Rough figures, taken from calculations and perturbed at random

Crystal, Symmetry, Case, Method, Remark, Result
theta-Al2O3, C2/m, complex of the oxygen vacancy and a vacant oxygen site, approximate HSE06, -, binding energy of the complex formed via v_O(-1) + v_O(0) → v_O–v_O(-1) 0.34 eV
beta-Ga2O3, -, V_Ga-V_O complex, approximate HSE06, v_Ga–v_O can rearrange into a lower defect; v_Ga can rearrange into a lower defect, binding energy of the neutral pair 5.28 eV
h-BN, P63/mmc, interstitial H next to interstitial H, approximate HSE06, -, binding energy for H_i(-1) + H_i(-1) → H_i–H_i(-2) -0.53 eV
4H-SiC, P63mc, C_Si-N_i complex, approximate HSE06, C_Si–N_i(0) can rearrange into a lower defect; C_Si–N_i can rearrange into a lower defect; N_i can rearrange into a lower defect, binding energy for C_Si(0) + N_i(0) → C_Si–N_i(0) 1.9 eV
m-ZrO2, -, La on the Zr sublattice immediately neighbouring Ge on the Zr sublattice, approximate HSE06, the host may rearrange around La_Zr(+1), binding energy associated with Ge_Zr(+1) + La_Zr(+1) → Ge_Zr–La_Zr(+2) 0.82 eV
diamond (C), -, Sn replacing a C atom beside a B atom occupying a C site, approximate HSE06, -, binding energy for B_C(-1) + Sn_C(0) → B_C–Sn_C(-1) -0.98 eV
c-Si, -, interstitial lithium beside a vacancy on the silicon site, approximate HSE06, -, binding energy (positive if they attract) (v_Si(0) + Li_i(+1) → v_Si–Li_i(+1)) 0.23 eV
hexagonal GaN, -, H atom at an interstitial site beside substitutional O on the N sublattice, approximate HSE06, -, pair binding energy (O_N(+1) + H_i(-1) → O_N–H_i(0)) 0.8 eV
zinc-blende GaAs, F-43m, Cu_Ga-Li_i pair, approximate HSE06, -, binding energy with the Fermi level at the valence band's top 0.36 eV
zinc-blende ZnS, -, first-neighbour pair formed by one Ag atom in place of a host Zn atom and the V_S defect, approximate HSE06, -, binding energy of the +1 complex 0.97 eV
monoclinic HfO2, -, Mg_Hf-N_O pair, approximate HSE06, the host may rearrange around Mg_Hf–N_O(+5); Mg_Hf–N_O(+5) may not be converged; the host may rearrange around Mg_Hf(+1), binding energy of the pair in charge state +5 1.81 eV
zinc-blende SiGe, F-43m, "Ga_Si substitutional defect adjacent to Ga on the Si sublattice, an ordered alloy", approximate HSE06, -, fixed-charge binding energy (q = 0) 0.36 eV
rhombohedral LaAlO3, R-3c, substitutional Si on the Al sublattice next to the O vacancy, approximate HSE06, -, "energy lowering upon pairing, Si_Al(+1) + v_O(0) → Si_Al–v_O(+1) 0.06 eV"
ZnTe, F-43m, N_Te-V_Te pair, approximate HSE06, N_Te–v_Te can rearrange into a lower defect; v_Te can rearrange into a lower defect, neutral-state association energy 1.24 eV
HfSiO4, I41/amd, Ti_Hf-V_Hf complex, approximate HSE06, Ti_Hf–v_Hf(-5) may not be converged; v_Hf(-4) may not be converged, binding energy (positive if they attract) (Ti_Hf(-1) + v_Hf(-4) → Ti_Hf–v_Hf(-5)) -1.4 eV
hexagonal La2O3, -, substitutional F on the O sublattice next to an O atom at an interstitial site, approximate HSE06, the host may rearrange around F_O–O_i(0); a level of F_O(0) may be missing, neutral-state association energy 1.86 eV
"crystalline InGaZnO4, with Ga and Zn ordered in rows", -, Zn-on-Ga substitution and the V_In defect side by side, approximate HSE06, the host may rearrange around Zn_Ga–v_In(-1); Zn_Ga–v_In can rearrange into a lower defect, binding energy for E_F pinned at mid-gap 0.12 eV
B1 MgO, -, H_i defect adjacent to Al on the Mg sublattice, approximate HSE06, -, binding energy when E_F lies at mid-gap -0.34 eV
cubic ZnSe, -, nearest-neighbor pair of a H atom at an interstitial site and Li in place of one Zn atom, approximate HSE06, -, binding energy (positive if they attract) (Li_Zn(-1) + H_i(-1) → Li_Zn–H_i(-2)) -0.36 eV
β-Si3N4, -, first-neighbour pair formed by a single Si atom replacing N and Al at a site normally held by Si, approximate HSE06, -, Fermi-level-dependent binding energy at mid-gap -0.66 eV
zinc-blende AlAs, F-43m, Be_Al substitutional defect next to a vacancy on the Al sublattice, approximate HSE06, the host may rearrange around Be_Al–v_Al(0); Be_Al–v_Al can rearrange into a lower defect; v_Al(+1) can rearrange into a lower defect; v_Al can rearrange into a lower defect, binding energy of the 0 complex 0.38 eV
α-quartz SiO2, P3221, nearest-neighbour configuration of one C atom in place of a host O atom and B on the Si sublattice, approximate HSE06, -, binding energy at E_F = mid-gap 1.84 eV